# Neural-network predictions for materials that may not exist (not simulated directly)

At the ML-HSE06 level, non-crystalline arsenic-tellurium-selenium (31 at.% As, 40 at.% Te and 29 at.% Se) (remark: a learned potential made the glass) shows an estimated electronic gap not counting tail states of 1.57 eV.
At the ML-r2SCAN level, Al6Nb4Mg20N7 (space group F-43m, No. 216) shows an E_form of -0.52 eV per atom.
According to ML-r2SCAN, PdLa4Si3 (space group Pmm2, No. 25) has an estimated E_gap of 0.00 eV.
According to ML-r2SCAN+rVV10 with HSE06 band edges, a Sc2Te3(001) [Fddd]/Ge(111) [Fd-3m] stack has a hole barrier from Sc2Te3 into Ge of -0.12 eV.